compound; space group; case; method; work function [eV]
tetragonal SrPd2Si2(101) surface; I4/mmm; -; ML-DFT-r2SCAN; 2.44
RhCuAu2; Fm-3m; (100) surface; ML-DFT-r2SCAN; 4.98
tetragonal La4Ga2O(001) surface; I4/mmm; -; ML-r2SCAN+rVV10; 2.56
rhombohedral LaAg8Te6(0001) surface; R-3; -; ML-r2SCAN+rVV10; 5.59
Tb2CTe; P63/mmc; (10-11) surface; ML-r2SCAN+rVV10; 3.59
orthorhombic Mo9N10(100) surface; Cmmm; -; ML-DFT-r2SCAN; 4.33
rhombohedral AgAl12(0001) surface; R-3; -; ML-DFT-r2SCAN; 4.13
orthorhombic Y3Cu11(010) surface; Immm; -; ML-DFT-r2SCAN; 3.76